Estimated by a model fitted to DFT

film of Al3Sc(111) on orthorhombic perovskite-structured YAlO3(010); ML-r2SCAN+rVV10 (remark: this method failed a lab check: a work of adhesion's change between two substrates); work of separation: 2.13 J/m²
film of hexagonal NiSb(10-10) on rhombohedral RbDyO2(10-14); ML-r2SCAN+rVV10 (remark: this method failed a lab check: work of separation); work of separation: 0.57 J/m²
Cu(111) on Ti-ended Ti2AlN(0001) (211 MAX structure); ML-r2SCAN+rVV10 (remark: this method has passed no lab check, and failed one on pairs that react); work of separation: 4.46 J/m²
film of tetragonal FePt(100) on fcc Cu(100); ML-r2SCAN+rVV10; work of separation: 3.34 J/m²
film of Pt(111) on Ti-terminated 211 MAX-structured Ti2SnC(0001); ML-r2SCAN+rVV10 (remark: this method has passed no lab check, and failed one on pairs that react); work of separation: 6.09 J/m²
film of tetragonal Fe2B(101) on L12 CuAu3(110); ML-r2SCAN+rVV10; work of separation: 3.15 J/m²
film of Ta(110) on lithiophosphate-structured Li3PO4(110); ML-r2SCAN+rVV10 (remark: this method failed a lab check: a work of adhesion's change between two substrates); work of separation: 0.84 J/m²
film of cubic YPd3(100) on cubic InP(110); ML-r2SCAN+rVV10 (remark: this method failed a lab check: work of separation); work of separation: 2.41 J/m²
I41/amd Sn(110) on P3m1 CuScS2(11-20); ML-r2SCAN+rVV10 (remark: this method failed a lab check: work of separation); work of separation: 0.77 J/m²
film of bcc W(100) on hexagonal Hf(10-10); ML-r2SCAN+rVV10; work of separation: 5.6 J/m²
film of tetragonal Nb21S8(100) on hexagonal Zr3Al3C5(0001); ML-r2SCAN+rVV10; work of separation: 2.64 J/m²
film of rhombohedral LaCuO2(01-12) on tetragonal CuGaS2(101); ML-r2SCAN+rVV10; work of separation: 1.01 J/m²